Surrogate-model predictions

Within ML-r2SCAN, Cu_{i} diffusion in bixbyite Y2O3 [Ia-3] (+2 charge state) is found to have a migration barrier of 0.91 eV.

Within estimated r2SCAN, migration of the P_{Ti}–V_{Ti} pair in rutile TiO2 [P42/mnm] (-3 charge state) is found to have a migration barrier of 2.04 eV.

Within surrogate r2SCAN, migration of the P_{O}–V_{O} pair in hexagonal La2O3 [P-3m1] (-1 charge state) is found to have a migration barrier of 2.7 eV.

Within ML-estimated HSE06, Fe migration by the interstitial mechanism in Sc2O3 [Ia-3] (bixbyite, charge +2) is found to have a migration barrier of 1.41 eV.

Within estimated r2SCAN, N migration by the interstitial mechanism in HfO2 [P21/c] (monoclinic, charge +3) is found to have a migration barrier of 1.93 eV.

In migration by the vacancy mechanism in SiC [P63mc] (4H, on Si's site, paired with a vacancy of Si, charge -1) was studied in ML-estimated r2SCAN, where its migration barrier equals 4.92 eV.

Within ML-estimated r2SCAN, Bi_{i} diffusion in zinc blende ZnS [F-43m] (-1 charge state) is found to have a migration barrier of 0.84 eV.

Within ML-r2SCAN, C migration by the interstitial mechanism in GeO2 [P3121] (α-quartz, charge -2) is found to have a migration barrier of 1.95 eV.